These calculated values have been blurred a little, so none is exact

We ran approximate HSE06 on lanthanum in place of one hafnium atom paired with substitutional scandium on the hafnium sublattice in monoclinic HfO2 and found that its complex binding energy with E_F at the conduction band's bottom is 0.26 eV.
When the La_Zr-W_Hf complex in HfZrO4 (Pc) (an ordered alloy) is calculated with approximate HSE06 (remark: some electrons of La_Zr–W_Hf(-4) may be the host's own), the ε(-3/-4) referenced to the valence band edge is 4.1 eV.